Estimates, from a fitted model

Each compound, then its ML-estimated band gap E_g [electron-volts]
B0.15O2.85Se: 4.03
InCuSN: 1.06
C30H38N2O2Se2: 2.55
Ru0.8Ir0.2O2: 0.48
Sn2SbS1.88Se0.12I3: 1.60
Ca0.03Ba0.97Au2S2: 2.48
Fe2NiIrO6: 0.99
Nb0.7Ti0.3S3: 1.02